Estimated by a model fitted to DFT

According to ML-predicted r²SCAN+rVV10, Fd-3m LaPt2(111) on P42/mnm TiO2(101) (remark: this method failed a lab check: work of separation) has a work of separation per unit area of 3.07 J m⁻². According to ML-predicted r²SCAN+rVV10, Ni2Si (100) [Pnma] on a NiSi2 (110) [Fm-3m] substrate has a work of separation per unit area of 3.12 J m⁻². According to ML-predicted r²SCAN+rVV10, I-42d CuGaSe2(110) on Pnma BaCeO3(001) has a work of separation per unit area of 0.68 J m⁻². According to ML-predicted r²SCAN+rVV10, R-3m CaCN2(01-12) on Pnma YCuS2(100) has a work of separation per unit area of 0.54 J m⁻². At the ML-predicted r²SCAN+rVV10 level, Nb3Si2 (100) [P4/mbm] on a Cu3VS4 (100) [P-43m] substrate (remark: this method failed a lab check: work of separation) shows a work of separation per unit area of 2.19 J m⁻². At the ML-predicted r²SCAN+rVV10 level, Fm-3m HoN(100) on P21 HfZrO4(001) [ferroelectric hafnia (100)] shows a work of separation per unit area of 1.84 J m⁻². According to ML-predicted r²SCAN+rVV10, Pt2Ge (10-11) [P-62m] on an Ag3Sn (001) [Pmmn] substrate has a work of separation per unit area of 2.23 J m⁻². According to ML-predicted r²SCAN+rVV10, P4/mbm V3B2(201) on I4/mmm TiH2(101) has a work of separation per unit area of 3.54 J m⁻².